Surrogate-model predictions

{"compound": "gallium nitride", "system": "iron–strontium defect pair (Fe_Ga–Sr_Ga)", "method": "ML-predicted HSE", "remark": "shallow levels aren't counted", "(-1/0) acceptor level below the conduction band [eV]": 2.28}
{"compound": "platinum", "system": "interstitial helium diffusion", "method": "ML-estimated r²SCAN", "migration barrier [eV]": 0.64}
{"compound": "bixbyite scandium oxide", "space_group": "Ia-3", "system": "interstitial germanium diffusion, +4 charge state", "method": "ML-r²SCAN", "migration barrier [eV]": 2.05}
{"compound": "wurtzite beryllium oxide", "space_group": "P63mc", "system": "interstitial nitrogen diffusion, +3 charge state", "method": "ML-r²SCAN", "migration barrier [eV]": 2.14}
{"compound": "zinc-blende InP", "space_group": "F-43m", "system": "S on P's site next to Te on P's site", "method": "estimated HSE", "Eb (energy cost of separating the pair) for neutral pair from neutral constituents [eV]": -0.29}
{"compound": "baddeleyite (zirconia)", "system": "phosphorus–fluorine defect pair (P_Zr–F_i)", "method": "surrogate HSE", "remark": "shallow levels aren't counted", "(-4/-2) transition level below the conduction band [eV]": 0.1}
{"compound": "2H-MoS2", "space_group": "P63/mmc", "system": "interstitial Co next to interstitial vanadium (V, which isn't a vacancy)", "method": "ML-HSE", "remark": "shallow levels aren't counted", "(+2/+3) triple donor level above the valence band [eV]": 0.31}
{"compound": "β-gallium oxide", "space_group": "C2/m", "system": "chlorine–potassium defect pair (Cl_O–K_Ga)", "method": "ML-estimated HSE", "Eb (energy cost of separating the pair) for (Cl_O–K_Ga)⁰ formed from Cl_O⁺¹ + K_Ga⁻¹ [eV]": 0.97}
{"compound": "cubic calcium fluoride", "system": "carbon–copper defect pair (C_F–Cu_i)", "method": "ML-HSE", "remark": "shallow levels aren't counted", "(+4/+6) transition level above the valence band [eV]": 2.91}
{"compound": "SiGe", "space_group": "F-43m", "system": "Ru migration by the interstitial mechanism, ordered zinc-blende, charge +1", "method": "ML-predicted HSE", "migration barrier [eV]": 0.98}
{"compound": "alpha-quartz silica", "space_group": "P3221", "system": "fluorine–potassium defect pair (F_i–K_i)", "method": "surrogate HSE", "Eb (energy cost of separating the pair) for Fermi level in the middle of the gap [eV]": 1.52}
{"compound": "β-silicon nitride", "system": "carbon–carbon defect pair (C_N–C_N)", "method": "ML-predicted HSE", "remark": "shallow levels aren't counted", "(+1/+2) double donor level above the valence band [eV]": 0.85}
{"compound": "rhombohedral lithium tantalate", "space_group": "R3c", "system": "interstitial sulfur diffusion, +2 charge state", "method": "ML-predicted r²SCAN", "migration barrier [eV]": 1.36}
{"compound": "ordered Hf0.5Zr0.5O2", "space_group": "Pc", "system": "phosphorus–hydrogen defect pair (P_O–H_i), an ordered alloy", "method": "surrogate HSE", "Eb (energy cost of separating the pair) for Fermi level at the conduction band minimum [eV]": 0.32}
{"compound": "InGaZnO4", "space_group": "P2/m", "system": "vacancy of O next to interstitial Cr, an ordered alloy", "method": "ML-predicted HSE", "remark": "shallow levels aren't counted", "(0/+1) donor level above the valence band [eV]": 2.86}
{"compound": "rutile GeO2", "space_group": "P42/mnm", "system": "Be on Ge's site next to P on O's site", "method": "ML-HSE", "Eb (energy cost of separating the pair) for (Be_Ge–P_O)⁺³ formed from Be_Ge⁰ + P_O⁺³ [eV]": 5.35}